Machine-learning estimates, not calculations

estimated r²SCAN predicts that vacancy-assisted diffusion of substitutional Be on N sites in WC-type TaN has a migration barrier of 4.49 eV.